Estimated by a model fitted to DFT

When trigonal MgO2H2(0001)/tetragonal BaO2(110) is calculated with ML-r2SCAN+rVV10, the interfacial work of separation is 0.63 J/m².
We ran ML-r2SCAN+rVV10 on rhombohedral CdCl2(0001)/orthorhombic Ca3AsN(110) and found that its interfacial work of separation is 0.56 J/m².